Estimated by a model fitted to DFT

baddeleyite-type HfO2, In replacing a Hf atom paired with a N interstitial by ML-predicted HSE06 => binding energy of the complex formed via In_Hf(0) + N_i(+3) → In_Hf–N_i(+3) 0.9 eV
zinc-blende AlAs, Nb at an Al site paired with Ti in place of one Al atom by ML-estimated HSE06 (remark: shallow levels aren't counted) => thermodynamic charge transition level (+3/+2) from the valence band 0.22 eV
α-quartz SiO2 in P3221, sulfur atom occupying an oxygen site next to an yttrium atom occupying a silicon site by ML-predicted HSE06 => complex binding energy for total charge +4 4.36 eV
zinc-blende InP, nearest-neighbour configuration of the Ca-on-In substitution and O on the P sublattice by ML-estimated HSE06 => charge-neutral pair binding energy 2.33 eV
wurtzite GaN, La on Ga's site next to Nb on Ga's site by ML-estimated HSE06 (remark: shallow levels aren't counted) => thermodynamic charge transition level (+1/0) from the valence band 2.73 eV
rhombohedral LaAlO3, O_Al-V_O complex by estimated HSE06 (remark: shallow levels aren't counted) => location of ε(+2/+1) above the valence band edge 2.66 eV
zinc-blende SiGe in F-43m, nearest-neighbor pair of sulfur at a silicon site and a P_Ge substitution, an ordered alloy by ML-estimated HSE06 => binding energy associated with P_Ge(+1) + S_Si(0) + 2 e⁻ → P_Ge–S_Si(-1) 1 eV
Ge in Fd-3m, Te migration by the vacancy mechanism, diamond-cubic, on Ge's site, paired with a vacancy of Ge, charge -1 by ML-estimated r2SCAN => diffusion barrier 1.08 eV
hexagonal La2O3, single Sn atom replacing La immediately neighbouring the Ta_La substitutional defect by ML-HSE06 => binding energy for Sn_La(-1) + Ta_La(0) → Sn_La–Ta_La(-1) 0.51 eV
Si2N2O in Cmc21, Cl on O's site next to interstitial vanadium (V, which isn't a vacancy) by ML-predicted HSE06 (remark: shallow levels aren't counted) => transition level above valence band (0/-1) 5.26 eV
wurtzite AlN, C occupying one Al site paired with Al at a site normally held by N at nearest-neighbour distance by ML-estimated HSE06 (remark: shallow levels aren't counted) => ε(-2/-3) referenced to the valence band edge 5 eV
zinc-blende ZnTe, Sr at a Zn site paired with a H interstitial by ML-HSE06 (remark: shallow levels aren't counted) => ε(+1/-1) − E_V 1.19 eV
MgO in Fm-3m, interstitial F and one S atom in place of a host O atom side by side by ML-estimated HSE06 (remark: shallow levels aren't counted) => transition level for +2/+1 relative to the VBM 0.87 eV
HfZrO4 in Pc, Mn on Zr's site next to interstitial H, an ordered alloy by estimated HSE06 (remark: shallow levels aren't counted) => 0/-1 level relative to the VBM 2.56 eV
zinc-blende GaP, Ge on Ga's site next to interstitial Mn by ML-predicted HSE06 => neutral complex dissociation energy 0.51 eV
4H-SiC in P63mc, Sn on the C sublattice paired with Be occupying one Si site at nearest-neighbour distance by ML-predicted HSE06 => binding energy (positive if they attract) (Be_Si(0) + Sn_C(+2) → Be_Si–Sn_C(+2)) 3.44 eV